Rough figures, taken from calculations and perturbed at random

| Compound | System | Method | Complex binding energy for total charge +1 [eV] |
|---|---|---|---|
| α-Al2O3 | La on Al's site next to interstitial H | approximate HSE06 | 0.78 |